compound & symmetry & system & theory & ionization potential (IP) [eV] \\
\hline
Cs2C2 & P-62m & (10-10) surface & ML-DFT-r2SCAN & 3.16 \\